Rough figures, taken from calculations and perturbed at random

| formula | symmetry | system | theory | remark | result |
|---|---|---|---|---|---|
| monoclinic HfO$_2$ | P2$_1$/c | La–C defect pair (LaHf–CO) | approximate HSE06 | - | acceptor level (0/−) above E$_v$ 3.38 eV |
| beta-Ga$_2$O$_3$ | C2/m | Sn–Fe defect pair (SnGa–FeGa) | approximate HSE06 | - | donor level (+/0) above E$_v$ 3.34 eV |
| α-Al$_2$O$_3$ | R$\bar{3}$c | H–H defect pair ($\mathrm{H_{i}}$–$\mathrm{H_{i}}$) | approximate HSE06 | a lower state of H_i–H_i(+3) may be missing | triple donor level (3+/2+) above E$_v$ -0.19 eV |
| 4H-SiC | P63mc | Si on C's site next to interstitial O | approximate HSE06 | - | transition level (0/2−) above E$_v$ 3.34 eV |